Machine-learning estimates, not calculations

compound, space group, case, functional, migration barrier [eV]
SrTiO3, I4/mcm, "Cl migration by the vacancy mechanism, tetragonal, on O's site, paired with a vacancy of O, charge +1", ML-estimated r2SCAN meta-GGA, 2.08
rhombohedral yttrium oxide fluoride, -, "Mn hopping between interstitial positions, q=+2", estimated r2SCAN meta-GGA, 2.07
monoclinic hafnium(IV) oxide, -, "Au hopping between interstitial positions, q=+1", surrogate r2SCAN meta-GGA, 2.14
bixbyite scandium sesquioxide, -, "Pd hopping between interstitial positions, q=+2", ML-estimated HSE06 hybrid DFT, 1.87
4H-carborundum, -, "vacancy-assisted diffusion of substitutional Cu on Si sites, q=+2", ML-HSE06 hybrid DFT, 4.68
WC-type tantalum(III) nitride, -, vacancy-assisted diffusion of substitutional Ti on N sites, ML-estimated r2SCAN meta-GGA, 4.79
rutile titanium(IV) oxide, -, "Fe hopping between interstitial positions, q=+4", ML-HSE06 hybrid DFT, 1.42
fluorite-type nickel disilicide, -, vacancy-assisted diffusion of substitutional O on Si sites, surrogate r2SCAN meta-GGA, 1.62
rock-salt magnesium monoxide, -, "vacancy-assisted diffusion of substitutional Br on O sites, q=+1", estimated r2SCAN meta-GGA, 4.55
wurtzite beryllium monoxide, -, "Pd hopping between interstitial positions, q=+1", surrogate r2SCAN meta-GGA, 0.87
ordered zinc-blende In0.5Ga0.5As, -, "Pt hopping between interstitial positions, q=0", ML-estimated r2SCAN meta-GGA, 0.53
β-gallium sesquioxide, -, "As hopping between interstitial positions, q=+1", ML-r2SCAN meta-GGA, 0.48
rutile germanium(IV) oxide, -, "Co hopping between interstitial positions, q=0", ML-HSE06 hybrid DFT, 0.22
bixbyite yttrium sesquioxide, -, "vanadium hopping between interstitial positions, q=+5", surrogate r2SCAN meta-GGA, 2.06
GaN, P63mc, "H migration by the interstitial mechanism, wurtzite, charge -1", ML-estimated r2SCAN meta-GGA, 1.67
zinc-blende ZnSe, -, "Mn hopping between interstitial positions, q=+2", ML-r2SCAN meta-GGA, 0.57
GaAs, F-43m, "vanadium migration by the interstitial mechanism, zinc-blende, charge +3", estimated HSE06 hybrid DFT, 1.34
zinc-blende ZnTe, -, "Cu hopping between interstitial positions, q=+2", ML-estimated r2SCAN meta-GGA, 0.36
Y3Al5O12, Ia-3d, "C migration by the interstitial mechanism, garnet, charge +4", ML-predicted HSE06 hybrid DFT, 1.45
θ-aluminum(III) oxide, -, "Ru hopping between interstitial positions, q=0", ML-r2SCAN meta-GGA, 0.66
bulk 2H-moly disulfide, -, "Si hopping between interstitial positions, q=-2", ML-HSE06 hybrid DFT, 1.08
diamond-cubic carbon, -, "La hopping between interstitial positions, q=+1", ML-r2SCAN meta-GGA, 3.68
hexagonal lanthanum sesquioxide, -, "vacancy-assisted diffusion of substitutional Re on La sites, q=+1", ML-predicted r2SCAN meta-GGA, 2.41
GaP, F-43m, "Pt migration by the interstitial mechanism, zinc-blende, charge +2", ML-HSE06 hybrid DFT, 1.17